Surrogate-model predictions for possibly hypothetical materials (not calculations).

ML-DFT-r2SCAN run on PdCoO2/GaSb(110) contact finished: specific interface energy γ_i = -1.81 J/m²
ML-DFT-r2SCAN run on Au3Cu/F-terminated diamond(110) contact finished: specific interface energy γ_i = -3.98 J/m²
ML-DFT-r2SCAN run on MoAl5/O-terminated diamond(001) contact finished: specific interface energy γ_i = -4.03 J/m²
ML-DFT-r2SCAN run on Sn/Cd2SeTe(110) contact finished: specific interface energy γ_i = 0.38 J/m²
ML-DFT-r2SCAN run on TiCr2 on SiGe(001) finished: specific interface energy γ_i = 0.23 J/m²
ML-DFT-r2SCAN run on Nb3Ga2/InAlP2(110) contact finished: specific interface energy γ_i = 0.73 J/m²
ML-DFT-r2SCAN run on Nb3In/AlN(000-1) contact finished: specific interface energy γ_i = 1.97 J/m²
ML-DFT-r2SCAN run on LaGe/4H-SiC(000-1) contact finished: specific interface energy γ_i = 1.73 J/m²
ML-DFT-r2SCAN run on Fe3Ge on GaN(10-10) finished: specific interface energy γ_i = 2.66 J/m²
ML-DFT-r2SCAN run on TiCu/AlSb(110) contact finished: specific interface energy γ_i = 0.36 J/m²
ML-DFT-r2SCAN run on Ta2B/CdSe(0001) contact finished: specific interface energy γ_i = 1.00 J/m²
ML-DFT-r2SCAN run on YPd3/4H-SiC(000-1) contact finished: specific interface energy γ_i = 1.23 J/m²
ML-DFT-r2SCAN run on YAg/β-Ga2O3(-201) contact finished: specific interface energy γ_i = -5.28 J/m²
ML-DFT-r2SCAN run on AuGa/InAlAs2(110) contact finished: specific interface energy γ_i = 0.59 J/m²
ML-DFT-r2SCAN run on BeAu/SiGe(110) contact finished: specific interface energy γ_i = 0.83 J/m²
ML-DFT-r2SCAN run on RhO2 on InAs(110) finished: specific interface energy γ_i = -2.19 J/m²
ML-DFT-r2SCAN run on NbPtSi on ZnSe(110) finished: specific interface energy γ_i = 1.41 J/m²
ML-DFT-r2SCAN run on ScNiGa2/c-BN(001) contact finished: specific interface energy γ_i = 3.31 J/m²
ML-DFT-r2SCAN run on Ta3Au on Ga2AsSb(001) finished: specific interface energy γ_i = 0.76 J/m²
ML-DFT-r2SCAN run on Zr5Te4 on SiGe(110) finished: specific interface energy γ_i = 0.59 J/m²
ML-DFT-r2SCAN run on Zr5Si3/F-terminated diamond(110) contact finished: specific interface energy γ_i = -3.62 J/m²
ML-DFT-r2SCAN run on Ta2AlC/GaN(0001) contact finished: specific interface energy γ_i = -0.93 J/m²
ML-DFT-r2SCAN run on TiGa3/Si(001) contact finished: specific interface energy γ_i = 1.12 J/m²
ML-DFT-r2SCAN run on PdCu/InAlAs2(001) contact finished: specific interface energy γ_i = 0.11 J/m²
ML-DFT-r2SCAN run on Sb/In2AsP(001) contact finished: specific interface energy γ_i = 0.53 J/m²
ML-DFT-r2SCAN run on ZrB2 on InAlAs2(001) finished: specific interface energy γ_i = 1.62 J/m²
ML-DFT-r2SCAN run on ZrGe/AlN(10-10) contact finished: specific interface energy γ_i = 2.08 J/m²
ML-DFT-r2SCAN run on Yb on AlGaSb2(001) finished: specific interface energy γ_i = -2.08 J/m²
ML-DFT-r2SCAN run on YGe/AlGaAs2(110) contact finished: specific interface energy γ_i = -0.32 J/m²
ML-DFT-r2SCAN run on PdGa5/3C-SiC(001) contact finished: specific interface energy γ_i = 1.26 J/m²
ML-DFT-r2SCAN run on TaNi2Ga on ZnSe(110) finished: specific interface energy γ_i = 0.97 J/m²
ML-DFT-r2SCAN run on Ta/InP(001) contact finished: specific interface energy γ_i = -0.46 J/m²